Surrogate-model predictions

At the surrogate r2SCAN+rVV10 level, Ho (0001) deposited on LaTe (100) shows a work of separation W_sep of 1.4 J m-2.